Estimates for ideal, clean interfaces

Pm-3m ScAl3(110)/I4/mmm Ba2ZrO4(001) junction
functional: ML-estimated r²SCAN+rVV10
remark: this method failed a lab check: work of separation
W_sep: 1.03 J m⁻²

P4/nmm HfSiS(001)/Pnma Co2Si(100) junction
functional: ML-estimated r²SCAN+rVV10
W_sep: 2.44 J m⁻²